| crystal | space group | functional | result |
|---|---|---|---|
| BaDy2Ge2Mo3O6 | P4/mmm, tetragonal | ML-r2SCAN+U | bulk modulus B 139 GPa |
| Cs2Tl2SnO4 | C2/m, monoclinic | ML-r2SCAN+rVV10 | average electron effective mass 0.59 m_0 |